# Surrogate-model predictions for real and hypothetical materials (not first-principles results)

Calculations on Mg$_{30}$AlRaO$_{32}$ (magnesium aluminum radium oxide) in #123 with ML-r2SCAN+U shifted to the HSE06 gap yield a zero-frequency electronic refractive index of 1.79. Calculations on MgCo$_{2}$F$_{8}$ (magnesium cobalt fluoride) in #12 with ML-r2SCAN shifted to the HSE06 gap yield a zero-frequency electronic refractive index of 1.590. With ML-r2SCAN shifted to the HSE06 gap, we obtain for KSbO$_{2}$ in #63 a zero-frequency electronic refractive index of 1.90. Calculations on Na3Tl2Sb3Br14 in C2/c with ML-r2SCAN+rVV10 shifted to the HSE06 gap yield a zero-frequency electronic refractive index of 2.23. With ML-r2SCAN shifted to the HSE06 gap, we obtain for K$_{3}$Sc$_{4}$(PO$_{4}$)$_{2}$F$_{9}$ in #11 a zero-frequency electronic refractive index of 1.564. With ML-r2SCAN+rVV10 shifted to the HSE06 gap, we obtain for RbTl$_{4}$Br$_{5}$ (rubidium thallium bromide) in #71 a zero-frequency electronic refractive index of 2.07. With ML-r2SCAN+rVV10 shifted to the HSE06 gap, we obtain for Ti4Si3GeSe12S4 in Pmn21 a zero-frequency electronic refractive index of 2.81. With ML-r2SCAN shifted to the HSE06 gap, we obtain for Cs$_{2}$Au(LaO$_{3}$)$_{2}$ in #12 a zero-frequency electronic refractive index of 2.06. Calculations on Ra$_{3}$Sr$_{3}$Zn$_{4}$FeF$_{22}$ in #15 with ML-r2SCAN+U shifted to the HSE06 gap yield a zero-frequency electronic refractive index of 1.549. With ML-r2SCAN shifted to the HSE06 gap, we obtain for Na$_{2}$Y$_{2}$O(BO$_{3}$)$_{2}$ in #14 a zero-frequency electronic refractive index of 1.71. Calculations on FrPbLaBr$_{6}$ (francium lead lanthanum bromide) in #62 with ML-r2SCAN+rVV10 shifted to the HSE06 gap yield a zero-frequency electronic refractive index of 1.94. With ML-r2SCAN shifted to the HSE06 gap, we obtain for InMo2O7F in P2/c a zero-frequency electronic refractive index of 2.12. With ML-r2SCAN+rVV10 shifted to the HSE06 gap, we obtain for AlBSbAs in Fdd2 a zero-frequency electronic refractive index of 3.28. Calculations on Na$_{2}$RaRhO$_{4}$ (sodium radium rhodium oxide) in #167 with ML-r2SCAN+U shifted to the HSE06 gap yield a zero-frequency electronic refractive index of 2.37. With ML-r2SCAN+rVV10 shifted to the HSE06 gap, we obtain for Rb2ZrBr6 in Fm-3m a zero-frequency electronic refractive index of 1.91. With ML-r2SCAN shifted to the HSE06 gap + spin-orbit coupling, we obtain for Rb$_{3}$RhH$_{6}$ (rubidium rhodium hydride) in #182 a zero-frequency electronic refractive index of 1.73. With ML-r2SCAN+U shifted to the HSE06 gap, we obtain for Co$_{10}$SnGe$_{2}$O$_{16}$ in #166 a zero-frequency electronic refractive index of 2.03. With ML-r2SCAN+U shifted to the HSE06 gap, we obtain for GeW$_{7}$Si$_{16}$O$_{48}$ in #5 a zero-frequency electronic refractive index of 1.85. Calculations on CdCu(SO$_{4}$)$_{2}$ in #113 with ML-r2SCAN shifted to the HSE06 gap yield a zero-frequency electronic refractive index of 1.70. Calculations on SnBr7O7F25 in P212121 with ML-r2SCAN shifted to the HSE06 gap + spin-orbit coupling yield a zero-frequency electronic refractive index of 1.66. With ML-r2SCAN shifted to the HSE06 gap, we obtain for Ac$_{2}$O$_{3}$ (actinium(III) oxide) in #164 a zero-frequency electronic refractive index of 1.99. With ML-r2SCAN shifted to the HSE06 gap, we obtain for Cs$_{24}$TiNb$_{2}$Sb$_{6}$O$_{34}$ in #5 a zero-frequency electronic refractive index of 1.76. Calculations on Rb$_{2}$InAsTe in #57 with ML-r2SCAN+rVV10 shifted to the HSE06 gap yield a zero-frequency electronic refractive index of 2.48. With ML-r2SCAN+rVV10 shifted to the HSE06 gap, we obtain for NaHgTlTe (sodium mercury thallium telluride) in #216 a zero-frequency electronic refractive index of 3.68.